Machine-learning estimates, not calculations

Compound  Theory  Remark  Work of separation [J/m²]
Ba2ZnN2 (001) with a Ru (10-10) overlayer  ML-r²SCAN+rVV10  this method failed a lab check: work of separation  2.7
Hf2S (10-12) with a ZrSi (111) overlayer  ML-r²SCAN+rVV10  -  2.97
CrB (010) with a NdS (100) overlayer  ML-r²SCAN+rVV10  -  2.81
CrB (010) with a CoSn (10-10) overlayer  ML-r²SCAN+rVV10  -  3.55
Sb2Se3 (100) with a LuS (100) overlayer  ML-r²SCAN+rVV10  this method failed a lab check: work of separation  0.93
I4/mcm AgAuF4(101) on P63/mmc WSe2(0001)  ML-r²SCAN+rVV10  -  0.23
Bi2O2S (021) with a FeSe2 (001) overlayer  ML-r²SCAN+rVV10  -  0.62
Ag3Sn (100) with a ZrSiSe (001) overlayer  ML-r²SCAN+rVV10  -  0.62
ScPt3 (111) with a V2AlC (0001) overlayer  ML-r²SCAN+rVV10  -  5.6
ZnAs (001) with a Ni2Ge (100) overlayer  ML-r²SCAN+rVV10  this method failed a lab check: work of separation  1.65
Mo2N (001) with a RhTe (10-10) overlayer  ML-r²SCAN+rVV10  -  1.75
Fm-3m Au(111) on I-42d CuInSe2(101)  ML-r²SCAN+rVV10  this method failed a lab check: work of separation  0.88